Estimates from a network trained on simulations for materials that may not exist (not first-principles results):

When Ti3Nb2MnB4(012) surface (P2/m) is calculated with ML-r2SCAN, the adsorption energy of F by r2SCAN is -2.50 eV.

When Na4BaAs2 (R-3m) is calculated with ML-HSE06, the estimated band gap is 1.28 eV.

We ran an ML model of a dielectric-dependent hybrid+SOC on a β-AlxIn1−xGaO3 (x = 0.5)/β-Ga2O3 heterostructure on a (001) β-Al0.75Ga1.25O3 substrate (remark: this method failed a lab check) and found that its electron barrier from the first layer into the second is 0.12 eV.

We ran ML-r²SCAN+rVV10 with HSE06 band edges on the tetragonal Zr2Ni(211)/orthorhombic As2O5(101) interface (remark: this method failed a lab check) and found that its electron barrier is 0.16 eV.

We ran ML-r2SCAN on melt-quenched amorphous calcium hafnium oxynitride (Hf/(Ca+Hf) = 0.28, N/(N+O) = 0.5) (remark: a learned potential made the glass) and found that its static dielectric constant is 16.3.

We ran ML-r²SCAN+rVV10 with HSE06 band edges on a Se antisite on the Zn site in Zn4TeSe3 (Pmm2) (in the growth environment that most promotes this defect) (remark: further charges may be stable) and found that its formation energy with Fermi level in mid gap is 2.64 eV.

When CaCoCr4O8 (I-4m2) (absolute temperature 300 K) is calculated with ML-r²SCAN+U, the isotopically pure lattice thermal conductivity is 15.5 W/(m K).

We ran ML-DD-RSH-CAM on a Pm atom occupying a Sr lattice site in Sr2(NO3)(OH)3 (P-62m) (remark: further charges may be stable; 4f levels left out) and found that its transition level above valence band (+1/0) is 5.74 eV.